Properties predicted by machine learning for real and hypothetical materials (not calculations):

Sr3YCrO6 (R-3c) by ML-r2SCAN+U -> valence-band hole effective mass 12.4 m0
amorphous HfO2 with a crystalline PtC overlayer, with 7 O/nm² at the interface by ML-r²SCAN (remark: a learned potential made the glass; this method failed a lab check) -> eWF 5.07 eV
MnNb3P4 (P-6m2, no. 187) by ML-r2SCAN+rVV10 -> E_form -0.94 eV/atom
Hf3GeO8 (I-42m), Nb on Hf's site by ML-r2SCAN with HSE06 band edges (remark: further charges may be stable) -> transition level ε(0/-1) measured from the VBM 4.55 eV
Zr2Ni on ZnO(000-1) by ML-r2SCAN with HSE06 band edges (remark: this method failed a lab check) -> electron injection barrier -0.12 eV
Bi3Al4Y9O24 (Cm, no. 8) by ML-G0W0 with spin-orbit coupling -> estimated energy band gap 4.14 eV
TlBrCl4 (I4/mcm), (100) surface by ML-r²SCAN -> surface energy 0.06 J/m²
calcium zirconium trioxide (CaZrO3) (Cmcm, no. 63), (130) surface plane by ML-RPBE -> DFT-RPBE adsorption energy E_ads of C 4.64 eV
Sn2Sr3GeSe4S2 (P-1, no. 2) by ML-r2SCAN+rVV10 -> valence-band hole effective mass 0.40 m0
thallium cadmium trichloride (TlCdCl3) (Pm-3m, no. 221) by ML-r2SCAN+rVV10 (remark: without LO-TO splitting) -> ω_max(Γ) 239 cm-1
AgMg(110) on WSi2(101) (molybdenum disilicide structure) by ML-r2SCAN+rVV10 (remark: this method failed a lab check) -> interfacial cleavage energy 2.32 J/m²
Pt5Nb (Cmmm, no. 65), (131) surface plane by ML-RPBE -> DFT-RPBE adsorption energy E_ads of N 0.03 eV